Surrogate-model predictions

- cubic Ta$_3$Al$_2$C (100)/cubic SrS (100): ML-r2SCAN+rVV10 (remark: this method failed a lab check: work of separation) ideal work of separation (W$_{sep}$) 1.06 J/m^2